Compound, Space group, Functional, Result
Ba2La2ZnW2O12, R-3, ML-r²SCAN, frequency of the most intense IR-active phonon 333 cm^-1
WReAl2Ge2, P4mm, ML-DFT-LDA, DOS at E_F 0.353 per eV per atom